All values below are estimates from a machine-learned model of what the named method would give, not calculations or measurements. Some random noise has been added.

This section concerns Ru(0001) on Pd-terminated PdCoO$_{2}$(0001) with Cl at 4.2 atoms per nm² between them (remark: not checked against measurements), whose relaxed work of adhesion in surrogate DFT-r2SCAN is 1.3 J m-2.
Applied to the Au(111)-on-Re-terminated ReB$_{2}$(0001) interface carrying 0.43 ML of C (remark: not checked against measurements), surrogate DFT-r2SCAN gives the relaxed work of separation (cost per unit area of detaching the film, with the impurity on the more favourable face) as 2.18 J m-2.
The surrogate DFT-HSE06 value of the complex binding energy (positive means attraction) for neutral pair from neutral constituents for the Ga-Co pair (Ga_Si–Co_i) in diamond cubic Si (#227) is 1.71 eV.
When the Sn(100)/GaN(10$\bar{1}$0) interface after the addition of an amount of Zr equivalent to 0.67 ML (remark: not checked against measurements) is treated with surrogate DFT-r2SCAN, the interfacial work of separation (both surfaces relaxed, impurity retained by the one that binds it more strongly) is about 1.93 J m-2.
The bulk-to-interface segregation energy that surrogate DFT-r2SCAN assigns to Ta at an interstitial site sitting between the amorphous Al$_{2}$O$_{3}$ film and the Si$_{3}$Ge(001) surface (remark: an idealized interface; a learned potential made the glass) is -1.8 eV.
The surrogate DFT-r2SCAN interface segregation energy (referenced to the dopant inside the semiconductor, negative if the best interface site attracts it) for the Sc_i defect at the SiGe$_{3}$(001) face beneath a layer of amorphous Dy$_{0.6}$Hf$_{0.4}$O$_{1.7}$ (remark: an idealized interface; a learned potential made the glass) is -5.9 eV.
Surrogate DFT-r2SCAN predicts the interfacial work of separation for Cd(0001)/SnO(001) with an amount of F equivalent to 0.60 ML between film and substrate (remark: not checked against measurements) to be 0.2 J m-2.
In the case of a Bi substitutional on Ge paired with a S interstitial in zinc-blende Si0.5Ge0.5 (ordered alloy phase), the association energy for neutral defects (positive if bound) from surrogate DFT-HSE06 is about 0.9 eV.
In the surrogate DFT-r2SCAN description of a single Be atom replacing Ge placed at the amorphous AlLaO$_{3}$-on-Ge(001) interface (remark: an idealized interface; a learned potential made the glass), the segregation energy (dopant energy at the best interface site minus that inside the semiconductor) is -3.1 eV.
